Calculated results with some random noise added

cubic In<sub>2</sub>O<sub>3</sub>, pair made of a F-on-O substitution and an In vacancy
functional: approximate DFT-HSE06
binding energy (positive if they attract) (between neutral defects): 1.98 eV

3C-SiC, pair made of an Al-on-Si substitution and a B-on-C substitution
functional: approximate DFT-HSE06
remark: Al_Si(0) may not be converged
binding energy (positive if they attract) (between neutral defects): 1.34 eV

zinc-blende GaAs, pair made of a C-on-As substitution and a N-on-As substitution
functional: approximate DFT-HSE06
binding energy (positive if they attract) (C_As(-1) + N_As(0) → C_As–N_As(-1)): -0.14 eV

m-HfO<sub>2</sub>, pair made of a Sn-on-Hf substitution and a W-on-Hf substitution
functional: approximate DFT-HSE06
binding energy (positive if they attract) (Sn_Hf(0) + W_Hf(+1) → Sn_Hf–W_Hf(+1)): -0.27 eV

HfZrO4 (space group Pc), Sc on Hf's site next to Si on Hf's site, an ordered alloy
functional: approximate DFT-HSE06
remark: some electrons of Sc_Hf–Si_Hf(-3) may be the host's own; some electrons of Si_Hf(-2) may be the host's own
binding energy (positive if they attract) (Sc_Hf(-1) + Si_Hf(-2) → Sc_Hf–Si_Hf(-3)): 0.04 eV

beta-Ga<sub>2</sub>O<sub>3</sub> (space group C2/m, no. 12), pair made of a C-on-O substitution and a Fe-on-Ga substitution
functional: approximate DFT-HSE06
remark: the host may rearrange around C_O–Fe_Ga(+6); C_O–Fe_Ga(+6) may not be converged; C_O(+5) may not be converged
binding energy (positive if they attract) (Fermi level at the host's own trapped hole's level): 2.31 eV

alpha-GaN, pair made of a C-on-N substitution and a Ga vacancy
functional: approximate DFT-HSE06
remark: C_N–v_Ga can rearrange into a lower defect
binding energy (positive if they attract) (C_N(-1) + v_Ga(-2) → C_N–v_Ga(-3)): 0 eV

monoclinic ZrO2 (space group P21/c), Ti on Zr's site next to Y on Zr's site
functional: approximate DFT-HSE06
binding energy (positive if they attract) (Ti_Zr(0) + Y_Zr(-1) → Ti_Zr–Y_Zr(-1)): 0.28 eV

alpha-quartz SiO2 (space group P3221), Hf on Si's site next to Sn on Si's site
functional: approximate DFT-HSE06
binding energy (positive if they attract) (Hf_Si(0) + Sn_Si(0) + h⁺ → Hf_Si–Sn_Si(+1)): 0.22 eV

CuAu-I ordered In<sub>0.5</sub>Ga<sub>0.5</sub>As, pair made of a Te-on-As substitution and an In vacancy, modeled as an ordered alloy
functional: approximate DFT-HSE06
remark: v_In can rearrange into a lower defect
binding energy (positive if they attract) (between neutral defects): 1.87 eV

zinc-blende Si<sub>0.5</sub>Ge<sub>0.5</sub>, pair made of a Ge vacancy and O at an interstitial site, modeled as an ordered alloy
functional: approximate DFT-HSE06
remark: v_Ge–O_i can rearrange into a lower defect; v_Ge(0) can rearrange into a lower defect
binding energy (positive if they attract) (between neutral defects): 2.52 eV

diamond cubic Si, pair made of Zn at a substitutional site and Ni at an interstitial site
functional: approximate DFT-HSE06
binding energy (positive if they attract) (Zn_Si(0) + Ni_i(0) → Zn_Si–Ni_i(0)): 0.61 eV

α-Al<sub>2</sub>O<sub>3</sub> (space group R-3c, no. 167), pair made of a Ca-on-Al substitution and a Ge-on-Al substitution
functional: approximate DFT-HSE06
binding energy (positive if they attract) (Ca_Al(0) + Ge_Al(+1) → Ca_Al–Ge_Al(+1)): 0.78 eV

zincite (ZnO), pair made of an Ag-on-Zn substitution and a Sn-on-Zn substitution
functional: approximate DFT-HSE06
binding energy (positive if they attract) (Ag_Zn(-1) + Sn_Zn(+2) → Ag_Zn–Sn_Zn(+1)): 0.92 eV

InGaZnO<sub>4</sub> (space group P2/m, no. 10), pair made of antisite Ga on the Zn sublattice and a Hf-on-In substitution, modeled as an ordered alloy
functional: approximate DFT-HSE06
binding energy (positive if they attract) (Ga_Zn(+1) + Hf_In(+1) → Ga_Zn–Hf_In(+2)): -0.08 eV

tetragonal SrTiO<sub>3</sub>, pair made of a F-on-O substitution and a Sc-on-Ti substitution
functional: approximate DFT-HSE06
remark: sensitive to the host's soft mode; the perfect host can distort, which the reference lacks
binding energy (positive if they attract) (between neutral defects): 2.9 eV